Provenance: each value below was estimated by a machine-learned model emulating the named method, and none was calculated or measured. Some random noise has been added.

Estimated interface segregation energy for the C_Si substitutional defect at the junction of lithium and silicon (111) (remark: an idealized interface) (ML-predicted DFT-r2SCAN): -0.6 eV.
Within the ML-predicted DFT-r2SCAN approximation, the bulk-to-interface transfer energy (dopant energy at the best interface site minus that in the semiconductor) for interstitial manganese at the interface of SiGe (100) with an overlayer of Cr$_3$Ge (A15) (remark: an idealized interface) takes the value -3.4 eV.
Note that the ML-predicted DFT-r2SCAN segregation energy (dopant energy at the best interface site minus that inside the semiconductor) for the Pt_i defect at the silicon (110) face beneath a layer of CaGe (CrB type) (remark: an idealized interface) is -2.37 eV.
In the ML-predicted DFT-r2SCAN description of carbon on a host lattice site sitting between the ytterbium (fcc) film and the germanium (111) surface (remark: an idealized interface), the minimum segregation energy (interface minus semiconductor interior, at the most favourable site) is -1.2 eV.
Entry for interstitial tantalum at the interface that SiGe (100) forms with nickel disilicide (remark: an idealized interface): ML-predicted DFT-r2SCAN minimum segregation energy (interface minus semiconductor interior, at the most favourable site) = -2.8 eV.
Our ML-predicted DFT-r2SCAN estimate of the interface segregation energy for the sulfur interstitial at the boundary between silicon (110) and a film of BaGe$_6$ (relaxed from COD 4341768) (remark: an idealized interface) is -4.4 eV.
Evaluating the segregation energy (energy change on moving the dopant from inside the semiconductor to its most stable interface site) for the cobalt disilicide/silicon (111) interface with one niobium atom in an interstitial position (remark: an idealized interface) with ML-predicted DFT-r2SCAN gives -2.0 eV.
